Estimates, from a fitted model

Columns: ML-estimated fundamental band gap [eV]; ML-estimated bulk modulus [GPa]; ML-estimated thermal conductivity [W/(m K)]; ML-estimated atomic volume [Å³]
Hg0.2Be0.8S (F-43m): 3.2 93 4.3 16.23
Sb2S5: 1.9 18.3 1.7 24.7
Y<sub>2</sub>SO<sub>6</sub>: 6.9 127 4.3 11.98
CH<sub>6</sub>N<sub>0.8</sub>O<sub>0.2</sub>SnI<sub>3</sub>: 1.2 11.2 1.0 19.62
Ag<sub>4</sub>SrSi<sub>2</sub>O<sub>7</sub>: 2.6 91 1.0 13.85
LaBaS<sub>4</sub>B (No. 11): 3.4 44.2 1.1 23.6
K<sub>0.5</sub>Li<sub>0.5</sub>Ta<sub>3</sub>Te<sub>2</sub>O<sub>12</sub>: 4.0 81 1.6 14.29
Na<sub>2</sub>MgSn<sub>3</sub>Se<sub>7.36</sub>S<sub>0.64</sub> (No. 19): 2.0 25.2 0.76 27.7
ErScO<sub>3</sub>: 5.9 177 2.8 12.17
Cu<sub>2</sub>NO<sub>3</sub>: 2.0 44.6 2.7 11.88
K<sub>2</sub>Na<sub>2</sub>Sb<sub>2</sub>Cl<sub>6</sub>O<sub>3</sub>F<sub>10</sub>: 3.1 16.0 0.75 19.24
Ba3Ta2S9: 2.0 42.5 0.72 24.9
P<sub>0.2</sub>As<sub>0.8</sub>Cl<sub>3</sub>: 3.9 8.2 0.78 28.4
AlTeOs: 0.9 106 12 20.3
Sc<sub>2</sub>Zr<sub>1.5</sub>Hf<sub>1.5</sub>N<sub>6</sub> (No. 167): 1.8 198 4.6 11.99
FeV<sub>0.01</sub>Ta<sub>0.99</sub>O<sub>4</sub>: 2.2 212 5.1 11.04
BiNb3SiO11: 3.3 125 1.5 12.86
Sb2PbS2O9: 4.1 34.0 1.4 14.60
Li<sub>4</sub>ZnGe<sub>2</sub>S<sub>7</sub> (No. 9): 3.1 43.7 3.2 19.91
SrAg<sub>2</sub>GeH<sub>2</sub>S<sub>5</sub>: 2.6 37.2 0.45 19.78
BaLiScS<sub>3</sub>: 2.8 55 1.6 21.7
Dy<sub>0.25</sub>Sm<sub>0.75</sub>VO<sub>4</sub>: 3.5 123 5.9 13.90
KYSiS4 (P21/c): 3.6 28.6 1.5 24.4
CuCr<sub>1.45</sub>Ti<sub>0.55</sub>Se<sub>4</sub>: 0.38 77 1.1 20.0